Al3 La2 V3 W1 (space group Cmme) by ML-r2SCAN => interband ε$_2$ at 1.25 eV 34
Au1 Ba1 Mg2 Sn1 (space group I4mm) by ML-r2SCAN => interband ε$_2$ at 1.25 eV 14
Mn4CoHfP2 (space group Pm) by ML-r2SCAN => interband ε$_2$ at 1.25 eV 29
S6 Sn1 W3 (space group P6$_3$22) by ML-r2SCAN => interband ε$_2$ at 1.25 eV 1.6
PtInSn4 (space group P21/m) by ML-r2SCAN => interband ε$_2$ at 1.25 eV 55
Ta3FeGe (space group P-62m) by ML-r2SCAN => interband ε$_2$ at 1.25 eV 34
Au2 Mo1 V1 (space group I4/mmm) by ML-r2SCAN => interband ε$_2$ at 1.25 eV 40
Ca1 Co3 Ga7 Zn2 (space group Pm$\bar{3}$m) by ML-r2SCAN => interband ε$_2$ at 1.25 eV 26
Al2 La2 Ni1 Pd3 (space group P3m1) by ML-r2SCAN => interband ε$_2$ at 1.25 eV 16
Ag3 S4 Sb1 (space group P$\bar{4}$3m) by ML-r2SCAN+rVV10 => interband ε$_2$ at 1.25 eV 3.0
La2CoB10 (space group Pbam) by ML-r2SCAN => interband ε$_2$ at 1.25 eV 12
ordered BaMg$_{0.5}$Zn$_{1.5}$Ag$_2$ (space group P$\bar{4}$m2) by ML-r2SCAN => interband ε$_2$ at 1.25 eV 28